A fitted model's guesses for materials that may not exist (not first-principles results):

ML-r2SCAN+rVV10 gives amorphous Fe84Al16 oxide (remark: a learned potential made the glass) a Young's modulus of elasticity of 110 GPa.
ML-r2SCAN+rVV10 predicts that amorphous P81Ge19 oxynitride with 23% N (remark: a learned potential made the glass) has a Young's modulus of elasticity of 74 GPa.
ML-r2SCAN+rVV10 predicts that melt-quenched amorphous Zn$_{17.7}$Hf$_{12.3}$Ga$_{11.1}$O$_{58.9}$ (remark: a learned potential made the glass) has a Young's modulus of elasticity of 110 GPa.
ML-r2SCAN+rVV10 predicts that melt-quenched amorphous BN:H (46 at.% B, 25 at.% N and 29 at.% H, 2.009 g/cm3) (remark: a learned potential made the glass) has a Young's modulus of elasticity of 173 GPa.
ML-r2SCAN+rVV10 predicts that melt-quenched amorphous Al$_{16.9}$Si$_{15.3}$Hf$_{8}$O$_{35.9}$N$_{23.9}$ (remark: a learned potential made the glass) has a Young's modulus of elasticity of 162 GPa.
ML-r²SCAN gives melt-quenched amorphous MoSi (atomic ratio Mo:Si = 52:48) (remark: a learned potential made the glass; the modulus is about 15% above a fully relaxed glass's) a Young's modulus of elasticity of 202 GPa.
ML-r2SCAN+rVV10 predicts that amorphous Si90H5Al5 at 2.284 g/cm³ (remark: a learned potential made the glass) has a Young's modulus of elasticity of 110 GPa.
ML-r2SCAN+rVV10 predicts that melt-quenched amorphous GeTeS (atomic ratio Ge:Te:S = 9:19:72) (remark: a learned potential made the glass) has a Young's modulus of elasticity of 13 GPa.
ML-r2SCAN+rVV10 gives melt-quenched amorphous Al$_{34}$Sc$_{6}$O$_{60}$ (remark: a learned potential made the glass) a Young's modulus of elasticity of 153 GPa.
ML-r²SCAN predicts that a-CoMo (atomic ratio Co:Mo = 55:45) (remark: a learned potential made the glass; the modulus is about 15% above a fully relaxed glass's) has a Young's modulus of elasticity of 170 GPa.
ML-r2SCAN+rVV10 gives amorphous In7La93 (remark: a learned potential made the glass) a Young's modulus of elasticity of 28 GPa.
ML-r2SCAN+rVV10 gives melt-quenched amorphous B$_{22.4}$P$_{13.1}$Si$_{1.9}$O$_{48.3}$N$_{14.4}$ (remark: a learned potential made the glass) a Young's modulus of elasticity of 62 GPa.
ML-r2SCAN+rVV10 predicts that melt-quenched amorphous Hf$_{16.5}$La$_{11.4}$Al$_{8.8}$O$_{63.3}$ (remark: a learned potential made the glass) has a Young's modulus of elasticity of 116 GPa.
ML-r2SCAN+rVV10 gives melt-quenched amorphous Si$_{21.3}$Ge$_{10}$Ti$_{2}$O$_{66.7}$ (remark: a learned potential made the glass) a Young's modulus of elasticity of 58 GPa.
ML-r2SCAN+rVV10 predicts that melt-quenched amorphous ZnTeSeS (atomic ratio Zn:Te:Se:S = 24:41:5:30) (remark: a learned potential made the glass) has a Young's modulus of elasticity of 26 GPa.
ML-r2SCAN+rVV10 predicts that melt-quenched amorphous Hf$_{23.9}$Ti$_{5.8}$Y$_{4.4}$O$_{65.9}$ (remark: a learned potential made the glass) has a Young's modulus of elasticity of 142 GPa.